ML-DD-RSH-CAM predicts that I substituting for Te (I_Te) in lanthanum rhodium telluride La3RhTe3 (I4132) (remark: further charges may be stable) has a transition level above valence band (+1/0) of 0.90 eV.